Approximate values: calculated results with some random noise added.

For the binding energy (positive if they attract) (Sr_Hf(0) + Sr_Hf(0) → Sr_Hf–Sr_Hf(0)) for a Sr–Sr defect pair (Sr_Hf–Sr_Hf) in ordered Hf0.5Zr0.5O2 (#7, alloy with ordered site occupancy) (remark: the host may rearrange around Sr_Hf–Sr_Hf(0)), the approximate PBE0 value is about 0.80 eV.
For a Si–Ga defect pair (Si_Zr–Ga_Zr) in monoclinic zirconia (#14), the approximate HSE06 binding energy (positive if they attract) (Ga_Zr(0) + Si_Zr(0) → Ga_Zr–Si_Zr(0)) is about 1.0 eV.
For a system consisting of a B–Al defect pair (B_Si–Al_Si) in beta-silicon nitride, the approximate HSE06 binding energy (positive if they attract) (Al_Si(-1) + B_Si(-1) → Al_Si–B_Si(-2)) is about -0.5 eV.
Question: For a Mg–Ge defect pair (Mg_C–Ge_C) in diamond (carbon), what is the binding energy (positive if they attract) (Ge_C(0) + Mg_C(0) → Ge_C–Mg_C(0)) in approximate r²SCAN? Answer: 2.34 eV.
Density functional theory with approximate PBE0 puts the binding energy (positive if they attract) (Zr_Ga(+1) + v_Ga(+1) → Zr_Ga–v_Ga(+2)) for Zr on Ga's site next to a vacancy of Ga in β-Ga2O3 (C2/m) (remark: Zr_Ga–v_Ga(+2) can rearrange into a lower defect; the host may rearrange around Zr_Ga–v_Ga(+2); Zr_Ga–v_Ga can rearrange into a lower defect; v_Ga(+1) can rearrange into a lower defect; the host may rearrange around v_Ga(+1); v_Ga can rearrange into a lower defect) at about -0.53 eV.
For a vacancy of O next to a vacancy of Sc in cubic Sc2O3 (Ia-3), the binding energy (positive if they attract) (v_O(0) + v_Sc(-3) → v_O–v_Sc(-3)) expected from approximate HSE06 is -0.2 eV.
Modelling Ca on La's site next to Si on Al's site in rhombohedral LaAlO3 (R-3c) with approximate HSE06, one finds that the binding energy (positive if they attract) (Ca_La(-1) + Si_Al(+1) → Ca_La–Si_Al(0)) is -0.07 eV.
The short answer is that the approximate HSE06 binding energy (positive if they attract) (Fermi level at mid-gap) for Al on Si's site next to interstitial Li in diamond cubic Si (Fd-3m) is 0.3 eV.
The approximate HSE06 data give the binding energy (positive if they attract) (Fermi level at the valence band's top) for a H–Se defect pair (H_i–Se_S) in molybdenite (molybdenum disulfide) (#194) as 0.36 eV.
Estimated binding energy (positive if they attract) (As_Si(+1) + vanadium_Si(-1) → As_Si–vanadium_Si(0)) for Si-site vanadium paired with Si-site As in 4H-silicon carbide (approximate HSE06): about 0.2 eV.
Modelling a Ta–P defect pair (Ta_Mo–P_S) in 2H-molybdenum disulfide with approximate HSE06, one finds that the binding energy (positive if they attract) (Fermi level at mid-gap) is -0.8 eV.
Method: approximate r²SCAN; property: binding energy (positive if they attract) (Si_Y(-2) + v_O(-1) → Si_Y–v_O(-3)); structure: a vacancy–Si defect pair (Vac_O–Si_Y) in cubic yttrium oxide (#206) (remark: some electrons of Si_Y(-2) may be the host's own); value: about 1.69 eV.
In this work, the binding energy (positive if they attract) (N_O(+1) + N_O(+2) → N_O–N_O(+3)) for a N–N defect pair (N_O–N_O) in corundum (alumina) (remark: the host may rearrange around N_O–N_O(+3)) at the approximate HSE06 level is 2.98 eV.
